Values estimated by a neural network (not calculations):

| crystal | symmetry | theory | estimated bandgap [eV] |
|---|---|---|---|
| Mn3NiAc4O12 | P4/mnc | ML-HSE06 | 0.00 |
| Ni3Fe11Ta3 | Imm2 | ML-HSE06 | 0.00 |
| ordered Hg0.2Cd0.8Te | R3m | ML-evGW0 | 1.17 |
| BaPb2O2S | Cmcm | an ML model of an optimally tuned hybrid with spin-orbit coupling | 2.69 |
| ordered Ta0.6Nb0.4NiPt | Pnma | ML-HSE06 | 0.00 |
| RuBiLaO5 | P-1 | ML-HSE06 | 1.62 |
| Ga4Y4O11 | P1 | ML-HSE06 | 2.90 |
| VAgFr2Se4 | Fddd | ML-HSE06 | 2.01 |
| manganese disulfide (MnS2) | P321 | ML-HSE06 | 0.80 |
| BiSnZrAsSe3S3 | P1 | ML-HSE06+D3 | 1.09 |
| AlSiO4H | P21/c | ML-HSE06 | 8.02 |
| Sr7Sc2Cr7AsS15 | P1 | ML-HSE06 | 1.10 |